Read every value below as a machine-learned estimate of what the stated method would give, not as a calculation or measurement. Some random noise has been added.

The table lists the ML-HSE06 binding energy (positive if they attract) (between neutral defects) for interstitial Cr next to interstitial Sc in zinc-blende SiGe (F-43m, an ordered alloy) as 1.0 eV.
For the Se3BiV complex in α-Ge (remark: all defects neutral), the cumulative binding energy expected from ML-HSE06 is 8.3 eV.
For a system consisting of a gold–oxygen defect pair (Au_i–O_Si) in diamond cubic silicon (Fd-3m, No. 227), the ML-HSE06 E_bind (neutral defects, positive = bound) is 2.6 eV.
The binding energy (positive if they attract) (between neutral defects) that ML-HSE06 assigns to the Mg_Si–Hf_i center in silicon (Si) is 2.7 eV.
Going by ML-HSE06, the binding energy (positive if they attract) (between neutral defects) for the Pt$_{Si}$–Ta$_{i}$ pair in zincblende GeSi (F-43m, no. 216, ordered alloy) should be 2.0 eV.
Note that the ML-HSE06 binding energy (positive if they attract) (between neutral defects) for a complex of a tin substitutional and a manganese substitutional in α-Ge is about 0.0 eV.
Next is copper at an interstitial site added to the dopant-decorated vacancy As2V in diamond cubic silicon (Fd3̄m), where ML-HSE06 puts the incremental binding energy (separate cluster and interstitial minus the combined complex, all neutral) at about 3.42 eV.
Entry for a single Bi3SnV defect in diamond-cubic Ge (Fd-3m): ML-HSE06 full dissociation energy (cost of separating the cluster into a vacancy and individual dopants, all neutral) = 5.5 eV.
